1. a-SnAsTe (atomic ratio Sn:As:Te = 8:26:66): ML-r2SCAN with HSE06's shift (remark: a learned potential made the glass; this method failed a lab check) predicted E_Tauc 0.49 eV